Crystal	Symmetry	Functional	Result
Cs2Sb2HBr	P1, #1	ML-DFT (r2SCAN)	shear modulus 4.59 GPa
CuZn2	Cmcm, #63	ML-DFT (r2SCAN)	predicted band-gap energy 0.00 eV